Predictions of a model fitted to DFT for possibly hypothetical materials (not calculations)

Q: What does ML-HSE give for melt-quenched amorphous Si0.75Ta0.18Y0.07O1.251N0.536 (remark: a learned potential made the glass)?
A: The estimated band gap Eg including band-tail states is 3.57 eV.

Q: What does ML-r2SCAN+rVV10 with HSE06 band edges give for tetragonal BaAu2O4 (110) contacted by cubic tantalum nitride (100) (remark: this method failed a lab check)?
A: The n-type barrier height is 1.21 eV.

Task: estimate the ML-HSE result for a copper vacancy in orthorhombic AlCuSSe (I2_12_12_1, #24) (remark: further charges may be stable).
Answer: (0/1−) thermodynamic transition level above the valence band edge 0.11 eV

Task: estimate the ML-r²SCAN result for tetragonal BaRhSn5 (P42_12, #90).
Answer: formation energy from the elements -0.39 eV per atom

Task: estimate the ML-r²SCAN result for Sc6PdZn5 (P3).
Answer: shear elastic modulus 44.0 GPa

Task: estimate the ML-r2SCAN+rVV10 result for the monolayer tin monosulfide/palladium (100) interface.
Answer: Wad (unrelaxed) 2.48 J/m²

Q: What does ML-r²SCAN give for orthorhombic Ca4Se3Te (Pmn2_1, #31)?
A: The compression modulus is 34.8 GPa.

Task: estimate the ML-HSE result for the (010) surface of CaSeO3 (P21/m) (from the bulk band edges).
Answer: ionisation energy 7.32 eV

Q: What does ML-r2SCAN+rVV10 give for melt-quenched amorphous Ge16Sb27Te57 (remark: a learned potential made the glass)?
A: The formation energy per atom is 0.03 eV per atom.

Task: estimate the ML-r2SCAN+rVV10 result for the rhombohedral PdCoO2 (01-15)/cubic gallium nitride (110) interface (remark: this method failed a lab check).
Answer: work of separation per unit area 2.10 J/m²

Q: What does ML-r²SCAN give for tetragonal AlGd2Pd (P4/mmm, #123)?
A: The formation energy from the elements is -0.62 eV per atom.

Task: estimate the ML-r2SCAN with HSE06 band edges result for the gallium arsenide (100)/dimolybdenum nitride interface (remark: this method failed a lab check).
Answer: n-type barrier height 0.66 eV